These calculated values have been blurred a little, so none is exact.

Result for the aluminum–carbon complex (Al_Zr–C_O) in baddeleyite (ZrO2), approximate DFT-r2SCAN level, minimum energy found with respect to the nearest pair for charge -3 and defect–defect distance 4.63 Å: about -0.15 eV.
The value we adopt for the approximate DFT-r2SCAN minimum energy found with respect to the nearest pair for charge 0 and defect–defect distance 4.91 Å of the fluorine–lanthanum complex (F_O–La_Zr) in tetragonal ZrSiO4 (I41/amd, #141) is about 0.4 eV.
In approximate DFT-r2SCAN, the minimum energy found with respect to the nearest pair for charge -2 and defect–defect distance 4.7 Å associated with the gallium–indium complex (Ga_As–In_Ga) in cubic GaAs is about -0.3 eV.
What does approximate DFT-r2SCAN give for the minimum energy found with respect to the nearest pair for charge +3 and defect–defect distance 4.22 Å of the hafnium–vacancy complex (Hf_Y–V_O) in cubic Y2O3? -0.2 eV.
In this work, the minimum energy found with respect to the nearest pair for charge -2 and defect–defect distance 3.81 Å for the nitrogen–nitrogen complex (N_O–N_O) in monoclinic ordered Hf0.5Zr0.5O2 (Pc, #7, modeled as an ordered alloy) at the approximate DFT-r2SCAN level is -0.3 eV.
We report the approximate DFT-r2SCAN minimum energy found with respect to the nearest pair for charge 0 and defect–defect distance 4.6 Å for B on Ge's site next to Sb on Si's site in zinc-blende SiGe (F-43m, an ordered alloy) as 0.23 eV.
